{"compound": "Ge0.9375Sn0.0625/GaP0.6875Sb0.3125 on Si0.25Ge0.75(001)", "method": "ML-HSE06 + SOC", "remark": "this method failed a lab check", "electron barrier from the first layer into the second [eV]": 0.28}